Machine-learning estimates, not calculations

monoclinic HfO2 [P21/c], Mn on Hf's site next to Sc on Hf's site / ML-HSE06 / binding energy Eb (Mn(Hf)[3−] + Sc(Hf)[1−] -> (Mn(Hf)-Sc(Hf))[4−], positive means attraction) -0.54 eV
h-BN [P63/mmc], B on N's site next to Na on B's site / ML-estimated HSE06 / binding energy Eb (B(N)[1+] + Na(B)[0] + h⁺ -> (B(N)-Na(B))[2+], positive means attraction) 6.05 eV
rutile GeO2, pair made of a silver atom occupying a germanium lattice site and an aluminum atom occupying a germanium lattice site / ML-estimated HSE06 (remark: shallow levels aren't counted) / (0/1+) CTL above the VBM 0.16 eV
tetragonal ZrO2, vacancy-mediated indium diffusion on the zirconium sublattice, -5 charge state / surrogate r2SCAN / migration barrier 2.7 eV